Nb₃Si₂ (110) (P4/mbm) on a Bi₂Se₃O₁₀ (111̄) (C2/c) substrate by ML-r2SCAN+rVV10 (remark: this method failed a lab check) => work of separation 3.76 J/m²